Estimated by a model fitted to DFT

scheelite CaWO4 (001) covered by β-BaCu4S3 (010) was studied in ML-predicted r²SCAN+rVV10, where its work of separation per unit area equals 0.48 J/m².